Estimates, from a fitted model

For each compound: ML-estimated band gap [eV]; ML-estimated linear thermal expansion coefficient [10⁻⁶ K⁻¹]
BaCu2Ge0.07Sn0.93Se4 (P31), 1.65 12
ordered Rb$_{0.5}$K$_{3.5}$GeO$_4$, 4.28 24
Cs2AgBiI4.7Br1.3, 1.99 27
CsGd$_2$S$_4$Tl, 2.66 16
Tl$_2$CuSbS$_{2.88}$Ga$_{0.12}$, 1.36 17
InAlO3, 4.30 6.6
Ba$_2$CdN$_2$ (I4/mmm), 1.16 14
Y0.06Pr0.94InO3 (Pnma), 4.08 9
BiIn$_2$Sb$_{0.02}$Ga$_{0.98}$S$_6$, 1.83 12
Hg$_3$Na$_2$Te$_4$, 1.19 24
Ag$_2$EuGeSe$_4$, 1.76 13
Sr0.6Ba0.4GeO3, 4.61 11
I$_6$KLi$_2$Sb, 2.07 36
Cd0.44Mg0.56Se, 2.92 4.4
Gd2HTaO6 (P21/c), 4.84 9
Cs$_3$Tb$_{9.9}$La$_{0.1}$C$_4$Cl$_{21}$ (C2/c), 2.17 20
Ag$_2$GeIn$_2$O$_6$, 2.49 7.8
Al$_{0.46}$In$_{0.54}$N, 2.68 4.6
KLiSe$_2$Zn, 2.96 24
Hg$_2$In$_{0.06}$Ga$_{0.94}$AgTe$_4$, 0.35 6.7
Ca4ZnAu2O8, 2.61 13
ZnS$_{0.78}$O$_{0.22}$, 3.07 7.3
Bi$_2$O$_9$Sr$_3$Te, 2.56 11
BiGaS$_6$Se, 1.66 14
AgInSiTe$_4$, 1.33 10
Si$_{0.6}$Sn$_{0.4}$O$_2$, 5.19 5.5
HoKSiTe$_4$ (P2$_1$), 1.51 20
Mg$_2$Se$_4$Si, 3.02 13
Ba6Al3.2Fe0.8B14O33, 3.13 12
CaFe2N2O7, 2.17 14
BaFeNd$_2$O$_5$ (I4/mcm), 1.87 12
AgInS$_{0.25}$Se$_{1.75}$, 1.34 6.2